# Learned estimates of DFT results for materials that may not exist (not simulated directly)

Sc5Ga2Bi2 in Cmce by ML-PBEsol -> enthalpy of formation -0.71 eV per atom
film of amorphous Be0.8Ti0.2O1.2 on GaN by ML-r²SCAN with hybrid band edges (remark: a learned potential made the glass; this method failed a lab check) -> electron tunneling barrier 1.57 eV
YRu2NP in Cmcm, orthorhombic by ML-HSE06 -> predicted bandgap 0.00 eV
Al2O3–TiO2–HfO2 glass (61.3 mol% Al2O3, 22.6 mol% TiO2, 16.1 mol% HfO2) by ML-r²SCAN+rVV10 (remark: a learned potential made the glass) -> Young's modulus of elasticity 158 GPa
Nd3Cu3Sb4 in I-43d, cubic by ML-r²SCAN -> isotropic average of the lattice thermal conductivity tensor at 300 K without isotopic disorder (phonon Boltzmann equation, r2SCAN meta-GGA) 2.66 W/(m·K)
La0.78Si0.22O0.41N0.8 glass by ML-r²SCAN+rVV10 (remark: a learned potential made the glass) -> dens. 5.85 g/cc
RbK2CeBr6 in P21/c by ML-r²SCAN+U -> enthalpy of formation -2.10 eV per atom
Mo3Mg on amorphous ZrO2 by ML-r²SCAN (remark: a learned potential made the glass; this method failed a lab check) -> effective work function 3.65 eV